Surrogate-model predictions

ML-predicted HSE06 predicts that O on C's site next to interstitial Cr in 4H-SiC (space group P63mc) has a binding energy, neutral complex from neutral partners of 1.84 eV.